Estimated by a model fitted to DFT

crystal	space group	case	method	result
monoclinic hafnia	#14	W substitutional on Hf adjacent to vanadium at an interstitial site	surrogate HSE06	binding energy (positive if they attract) (W_Hf(+1) + vanadium_i(+1) → W_Hf–vanadium_i(+2)) 0.48 eV
cubic BAs	F-43m	nearest-neighbour configuration of P on the B sublattice and the Hf-on-B substitution	ML-HSE06	binding energy (positive if they attract) (Fermi level at mid-gap) -0.21 eV
HfZrO4	Pc	nearest-neighbor pair of the O vacancy and substitutional Re on the Zr sublattice, an ordered alloy	estimated HSE06	binding energy, neutral complex from neutral partners 0.79 eV
α-Al2O3	-	nearest-neighbour pair of O at an interstitial site and the Mn_Al substitutional defect	ML-HSE06	binding energy of the complex formed via Mn_Al(-1) + O_i(-2) → Mn_Al–O_i(-3) -0.26 eV
α-quartz SiO2	P3221	Be on Si's site next to interstitial N	ML-estimated HSE06	binding energy (positive if they attract) (Fermi level at mid-gap) 2.55 eV
Si-I	-	Ga in place of one Si atom beside a B_Si substitution	ML-estimated HSE06	binding energy in the neutral charge state 0.2 eV
wurtzite GaN	-	Sb on Ga's site next to interstitial N	ML-estimated HSE06	complex binding energy for total charge +1 1.48 eV
beta-Ga2O3	C2/m	complex of potassium substituting for gallium and tin in place of one gallium atom	ML-estimated HSE06	binding energy for all-neutral constituents 3.26 eV
monoclinic ZrO2	-	Zn_Zr-V_Zr pair	ML-estimated HSE06	association energy for Zn_Zr(-2) + v_Zr(-2) → Zn_Zr–v_Zr(-4) 0.12 eV
zinc-blende GaAs	-	F_As-Cl_i pair	surrogate HSE06	binding energy (attraction positive) for F_As(+2) + Cl_i(-1) → F_As–Cl_i(+1) 2.29 eV
c-In2O3	-	V_In-O_i complex	ML-HSE06	binding energy of the complex formed via v_In(0) + O_i(+1) → v_In–O_i(+1) 2 eV
4H-SiC	-	As in place of one C atom paired with an extra, interstitial C atom	ML-estimated HSE06	energy gain upon As_C(+1) + C_i(+1) → As_C–C_i(+2) -0.32 eV
2H-WSe2	-	complex of a Ca_W substitution and In on the W site	ML-HSE06	binding energy of the complex formed via Ca_W(-1) + In_W(-1) → Ca_W–In_W(-2) 0.32 eV